# Approximate values from a learned model for possibly hypothetical materials

ML-r²SCAN with HSE06 band edges gives the point defect Cuᵢ in TiGeO₄ (F4̄3m, No. 216) (at the allowed chemical potentials that minimize its formation energy) (remark: further charges may be stable) a formation energy with Fermi level at valence band top (charge +1) of -1.4 eV.
ML-r²SCAN shifted to the HSE06 gap + spin-orbit coupling gives Cs₂AlPo₂ (Immm, No. 71) an onset of direct absorption at 1 per μm of 1.3 eV.
ML-r²SCAN+U predicts that FeZrS3 (P21/c) has a largest spin moment within a sphere of 3.4 μB.
ML-r2SCAN gives Zr2NiSi2 (P4/mbm) a lead of parallel spins over the best other order of 0 meV per magnetic atom.
ML-r2SCAN predicts that Y3Sc21CoRh7O48 (R-3) (at 300 K) has an isochoric heat capacity of 2.7 MJ/(m³ K).
ML-r2SCAN predicts that Ca₄YSc₃Ag₁₀ (Amm2, No. 38) has an interband ε2 (1.25 eV) of 18.
ML-r²SCAN+rVV10 predicts that I4/mmm SrGa4(112) on F-43m GaP(110), fit 2 has a shortest distance across of 2.4 Å.
ML-r2SCAN gives Mn₂Al₇Ni₃Sn₆Pd₉ (P2, No. 3) a resistivity times mean free path of 19 ×10⁻¹⁶ Ω m².